HfSc2Al2Zn19Rh in P31m / ML-r2SCAN / plasma frequency ω_p: 3.48 eV
Y5Tm4Sc9SbS12 in I4/mmm / ML-r²SCAN, from the Fermi surface / average plasma frequency ω_p: 3.25 eV
BaIn5 in Cmmm / ML-r2SCAN / plasma frequency ω_p: 5.13 eV
Hf3Al2C in Amm2 / ML-r2SCAN / plasma frequency ω_p: 3.82 eV
ordered IrGe0.5Si0.5 in P21/c / ML-r2SCAN / plasma frequency ω_p: 3.79 eV
Y4MnIr5 in P4/mmm / ML-r2SCAN / plasma frequency ω_p: 4.22 eV
Sc4IrAl3 in Pmmm / ML-r2SCAN / plasma frequency ω_p: 3.14 eV
Hf3Ga2Sb in Cmcm / ML-r²SCAN+rVV10 / plasma frequency ω_p: 3.10 eV
Zr2CAu in I4/mmm / ML-r2SCAN / plasma frequency ω_p: 4.04 eV
Rh5InZn6 in Cmmm / ML-r2SCAN / plasma frequency ω_p: 4.78 eV
Sr2WCrC3 in Cm / ML-r2SCAN / plasma frequency ω_p: 2.10 eV
GaIrCuZn in R3m / ML-r2SCAN / plasma frequency ω_p: 6.52 eV
FeCo4Cu in C2/m / ML-r2SCAN / plasma frequency ω_p: 6.59 eV
BaMg3Ag in P21/m / ML-r2SCAN / plasma frequency ω_p: 3.52 eV
Zr2Mn17 in R-3m / ML-r2SCAN / plasma frequency ω_p: 1.25 eV
Sr2MnRh4Ge3 in P-4m2 / ML-r2SCAN / plasma frequency ω_p: 2.53 eV
ZrScFe5PdWAu in P4/mmm / ML-r2SCAN / plasma frequency ω_p: 3.10 eV
Zr12In3Sb in Pmmm / ML-r2SCAN / plasma frequency ω_p: 3.00 eV
Sc2Co3Cr3 in Pmmm / ML-r2SCAN / plasma frequency ω_p: 2.73 eV
ZrPt3Si2 in P63/mmc / ML-r2SCAN / plasma frequency ω_p: 3.98 eV
Ga4Zr in P4/mmm / ML-r2SCAN / plasma frequency ω_p: 6.61 eV
MnNi4Al6 in Immm / ML-r2SCAN / plasma frequency ω_p: 3.72 eV
YPtAl4Ge2 in P4/mmm / ML-r2SCAN / plasma frequency ω_p: 3.72 eV
Ca3La3Co2Pd36 in P-6m2 / ML-r2SCAN / plasma frequency ω_p: 2.92 eV